formula	symmetry	functional	Fermi-surface rms average of vF [×10⁵ m/s]
V4ZnCoN2	P-6m2	ML-r2SCAN meta-GGA	1.94
Rh8Mg3La	C222	ML-r2SCAN meta-GGA	3.28